Estimates for ideal, clean interfaces

ML-estimated r2SCAN+rVV10 gives a film of B2 YbIn(110) on cubic PrB6(111) a work of separation of 1.8 J/m².
ML-estimated r2SCAN+rVV10 gives a film of trigonal La2O2S(0001) on orthorhombic CsO(011) a work of separation of 0.18 J/m².
ML-estimated r2SCAN+rVV10 gives a film of tetragonal VNi3(001) on tetragonal Zr3GeO8(001) (remark: this method failed a lab check: work of separation) a work of separation of 3.17 J/m².
ML-estimated r2SCAN+rVV10 gives F-43m GaAs(111)B on P-3m1 BaMg2As2(0001) a work of separation of 1.28 J/m².